Surrogate-model predictions

{"formula": "Fm-3m LiF(100) on I4/mmm Sr2ZnN2(001)", "xc": "surrogate r2SCAN+rVV10", "work of separation (WoS) [J/m2]": 0.6}
{"formula": "Ca(111)/MgGa2O4(001) (spinel type) interface", "xc": "surrogate r2SCAN+rVV10", "remark": "this method failed a lab check: a work of adhesion's change between two substrates", "interfacial cleavage energy [J/m2]": 1.5}
{"formula": "P63/mmc V2GaC(0001) on R-3m PtTe(0001)", "xc": "surrogate r2SCAN+rVV10", "work of separation (WoS) [J/m2]": 2.6}
{"formula": "Fm-3m Ir(100) on Pm-3m Ni3Si(110)", "xc": "surrogate r2SCAN+rVV10", "work of separation (WoS) [J/m2]": 5}
{"formula": "SrGeTeO6(0001) (P312)/Er2O2Se(0001) (P-3m1) stack", "xc": "surrogate r2SCAN+rVV10", "work of separation (WoS) [J/m2]": 0.5}
{"formula": "Au(110) (Fm-3m)/Nb3Te4(10-10) (P6_3/m) stack", "xc": "surrogate r2SCAN+rVV10", "work of separation (WoS) [J/m2]": 1.5}
{"formula": "HfRu(111) (Pm-3m)/Nb(110) (Im-3m) stack", "xc": "surrogate r2SCAN+rVV10", "work of separation (WoS) [J/m2]": 4.6}
{"formula": "In(101) (I4/mmm)/CuS2(110) (Pa-3) stack", "xc": "surrogate r2SCAN+rVV10", "work of separation (WoS) [J/m2]": 1}
{"formula": "Zr(0001)/N-ended TaN(11−21) (ε-TaN structure) interface", "xc": "surrogate r2SCAN+rVV10", "remark": "this method has passed no lab check, and failed one on pairs that react", "interfacial cleavage energy [J/m2]": 4.5}
{"formula": "Nb3Au(100) (Pm-3n)/NdHg(100) (Pm-3m) stack", "xc": "surrogate r2SCAN+rVV10", "work of separation (WoS) [J/m2]": 3.2}
{"formula": "Cmcm YSi(010) on Im-3m Li(100)", "xc": "surrogate r2SCAN+rVV10", "work of separation (WoS) [J/m2]": 1.2}
{"formula": "Ta(110)/La-ended La2SiO5(010) (X1 oxyorthosilicate type) interface", "xc": "surrogate r2SCAN+rVV10", "remark": "this method failed a lab check: a work of adhesion's change between two substrates", "interfacial cleavage energy [J/m2]": 1.8}